ML-r²SCAN+rVV10 gives Ge16S20Te64 glass (remark: a learned potential made the glass) a density of 4.93 g/cm³.
ML-r²SCAN+rVV10 predicts that HfTiOxNy glass (Hf:Ti = 93:7, O:N = 55:45) (remark: a learned potential made the glass) has a density of 9.73 g/cm³.
ML-r²SCAN+rVV10 predicts that Si0.78Hf0.22O2 glass (remark: a learned potential made the glass) has a density of 3.51 g/cm³.
ML-r²SCAN+rVV10 predicts that Ge29Sb29Se42 glass (remark: a learned potential made the glass) has a density of 5.18 g/cm³.